ML estimates:

When K$_{24}$Mo$_{11}$O$_{45}$ [#1] is calculated with ML-HSE06, on the structure from r2SCAN+U, the optical permittivity ε$_{opt}$ is 2.50.

We ran ML-HSE on Al$_{2}$O$_{5}$Ti [#36] and found that its optical permittivity ε$_{opt}$ is 3.59.

When GaInNa$_{2}$O$_{4}$ [#164] is calculated with ML-HSE, the optical permittivity ε$_{opt}$ is 3.36.

We ran ML-HSE on Al$_{2}$Ba$_{3}$O$_{8}$Si [#164] and found that its optical permittivity ε$_{opt}$ is 3.27.